Surrogate-model predictions

compound; case; theory; Eb (positive = bound) for neutral defects [eV]
ferroelectric orthorhombic hafnium(IV) oxide; B–F defect pair (B_Hf–F_O); ML-estimated hybrid DFT (HSE06); 5.37